Approximate values from a learned model for possibly hypothetical materials (not simulated directly).

ordered Cs₁.₅Na₀.₅AgP (Pm), 300 K by ML-r2SCAN+rVV10 -> Wigner coherence term as a percentage of total κL 12.4